orthorhombic Sc₂Se₃(111)/cubic GaN(100) interface, coincidence cell 2 by ML-r2SCAN+rVV10 with HSE06 band edges -> valence offset (film less substrate) 1.26 eV